Estimates for ideal, clean interfaces

crystal, functional, remark, W_sep [J/m2]
Pb(001)/zircon-type ZrSiO4(100) interface, surrogate r2SCAN+rVV10, this method failed a lab check: a work of adhesion's change between two substrates, 0.45
cubic Laves phase ZrW2(110) on orthorhombic YGe3(010), surrogate r2SCAN+rVV10, -, 4.26
cubic FeS2(100) on monoclinic La2Si2O7(011), surrogate r2SCAN+rVV10, -, 0.44
K(110)/δ-MoN-type MoN(10−11) interface, surrogate r2SCAN+rVV10, "this method has passed no lab check, and failed one on pairs that react", 1.09
monoclinic Pd5B2(201) on cubic C(111), surrogate r2SCAN+rVV10, this method failed a lab check: work of separation, 4.14
cubic RuAl(100) on α-Al(111), surrogate r2SCAN+rVV10, -, 6.03
cubic SrZrO3(100) on P-AuBr(001), surrogate r2SCAN+rVV10, -, 0.35
P63/mmc PtSb(10-11) on Pnnm Ti2Se(010), surrogate r2SCAN+rVV10, -, 2.88
fcc Au(111) on orthorhombic YGe(001), surrogate r2SCAN+rVV10, -, 2.16
cubic BaO(100) on tetragonal AgAlSe2(101), surrogate r2SCAN+rVV10, -, 0.61
cubic Y3Al5O12(100) on cubic SnF3(100), surrogate r2SCAN+rVV10, -, 1.08
CsCl-type LiTl(100) on hexagonal Nb3S4(11-20), surrogate r2SCAN+rVV10, -, 1.35
cubic BeS(100) on tetragonal MnF2(100), surrogate r2SCAN+rVV10, -, 1.25
orthorhombic Pd7Se4(010) on tetragonal AgGaSe2(101), surrogate r2SCAN+rVV10, this method failed a lab check: work of separation, 1.19
trigonal Li2CeP2(0001) on rhombohedral Al2O3(0001), surrogate r2SCAN+rVV10, -, 1.46
orthorhombic LiB3O5(100) on cubic FeSi(110), surrogate r2SCAN+rVV10, -, 0.81
bcc Nb(100) on α-Th(100), surrogate r2SCAN+rVV10, -, 2.82
Mn5Si3-type Y5Si3(10-10) on orthorhombic IrSi(101), surrogate r2SCAN+rVV10, -, 3.43
cubic MgAu(100) on fcc Pd(111), surrogate r2SCAN+rVV10, -, 3.52
MoSi2-type TaNi2(001) on tetragonal BaTiO3(100), surrogate r2SCAN+rVV10, this method failed a lab check: work of separation, 2.24
cubic Mo3Si(110) on trigonal BeF2(10-10), surrogate r2SCAN+rVV10, this method failed a lab check: work of separation, 0.96
Na(110)/FeB-type ZrSi(210) interface, surrogate r2SCAN+rVV10, "this method has passed no lab check, and failed one on pairs that react", 1.06
cubic BeS(100) on orthorhombic ScAlO3(100), surrogate r2SCAN+rVV10, -, 1.61
C15 MgCu2(111) on cubic YH2(111), surrogate r2SCAN+rVV10, -, 1.98